README: all listed values are machine-learned estimates of what the stated method would give and should not be cited as calculations or measurements. Some random noise has been added.

The surrogate r2SCAN meta-GGA result for the work of separation of the Ag(111)/rutile-structured SnO2(100) interface after the addition of a sheet density of 9.2e14 carbon atoms per cm² (remark: not checked against measurements) is 0.26 J/m².
The surrogate r2SCAN+rVV10 number for the relaxed film-substrate work of separation of the Co(0001)/SiO2(101) (α-cristobalite type) interface after the addition of a sheet density of 8.6e14 carbon atoms per cm² (remark: this method failed a lab check: a work of adhesion's change between two substrates) is 0.16 J/m².
The surrogate r2SCAN+rVV10 number for the work of adhesion (energy per area to part the interface into relaxed surfaces, leaving the impurity where the energy is lower) of Ir(111) on ZrO2(001) (baddeleyite type) with sulfur at 0.62 monolayer coverage trapped beneath the film (remark: this method failed a lab check: a work of adhesion's change between two substrates) is 0.52 J/m².
Result for Cr(110) in contact with CrB-structured YSi(111) across an interface containing boron at a dose of 5.3e14 cm^-2 (remark: this method has passed no lab check, and failed one on pairs that react), surrogate r2SCAN+rVV10 level, work of separation after relaxation: 3.09 J/m².
For the work of separation of Au(001) on rock salt-structured TaC(001) with carbon at a dose of 1.4e15 cm^-2 trapped beneath the film (remark: this method has passed no lab check, and failed one on pairs that react), surrogate r2SCAN+rVV10 yields 1.51 J/m².
For the relaxed film-substrate work of separation of a film of W(110) on N-terminated TaN(10-12) (tungsten carbide type) with nitrogen at 0.92 monolayer coverage at the interface (remark: this method has passed no lab check, and failed one on pairs that react), surrogate r2SCAN+rVV10 yields 1.8 J/m².
Within the surrogate r2SCAN meta-GGA approximation, the relaxed adhesion energy (work per area to split the interface, minimized over which surface keeps the impurity) for the Sb(0001)/Nb-terminated aluminium diboride-structured NbB2(0001) stack with nitrogen at a coverage of 1.43 ML between the layers (remark: not checked against measurements) takes the value 0.4 J/m².
Method: surrogate r2SCAN+rVV10; property: interfacial work of separation; structure: an interface holding oxygen impurities at 1.1e15 cm⁻² between Ga(010) and ZrO2(110) (polar orthorhombic hafnia type) (remark: this method failed a lab check: a work of adhesion's change between two substrates); value: 2.1 J/m².
The short answer is that the surrogate r2SCAN+rVV10 relaxed work of separation for a film of Ag(111) on rutile-structured RuO2(101) with boron impurities at 1.3e15 cm⁻² at the interface (remark: this method has passed no lab check, and failed one on pairs that react) is about 1.4 J/m².
Checked the surrogate r2SCAN meta-GGA interfacial work of separation (both surfaces relaxed, impurity retained by the one that binds it more strongly) for the interface between La(111) and CrB-structured TaB(111) containing 9.8 atoms of hydrogen per square nanometre (remark: not checked against measurements) and got 2.28 J/m².
As for the In(101)/Co2Si-structured Ni2Si(210) interface with a sheet density of 4.8e14 chlorine atoms per cm² (remark: this method has passed no lab check, and failed one on pairs that react), the relaxed interfacial work of separation with surrogate r2SCAN+rVV10 comes out at 1.4 J/m².
The work of adhesion (energy per area to part the interface into relaxed surfaces, leaving the impurity where the energy is lower) obtained with surrogate r2SCAN+rVV10 for the interface between W(110) and orthorhombic perovskite-structured YAlO3(010) containing chromium impurities at 4.6e14 cm⁻² (remark: this method failed a lab check: a work of adhesion's change between two substrates) is 3.48 J/m².
